Rough figures, taken from calculations and perturbed at random

approximate r2SCAN predicts that migration of interstitial H in HfO2 [Pca21] (polar orthorhombic, charge +1) has a kinetic barrier to long-range diffusion (along [0 0 1]) of 0.79 eV.

approximate r2SCAN predicts that migration of interstitial Fe in GaN [P63mc] (wurtzite, charge +2, unpaired electrons: 4) has a migration barrier (within the (0 0 1) plane) of 0.81 eV.

approximate r2SCAN gives substitutional Si on the Ti sublattice diffusing with a Ti vacancy in Ti [P63/mmc] (hcp) a migration barrier (within the (0 0 1) plane) of 1.11 eV.